{"compound": "InAs0.1875P0.3125Sb0.5/In0.5625Ga0.4375P0.375Sb0.625 on InP(001)", "method": "ML-HSE06 + SOC", "remark": "this method failed a lab check", "VBO (InAs0.1875P0.3125Sb0.5 relative to In0.5625Ga0.4375P0.375Sb0.625) [eV]": 0.02}
{"compound": "SrBe15O16", "space_group": "P3", "method": "ML-r²SCAN", "B_0 [GPa]": 195}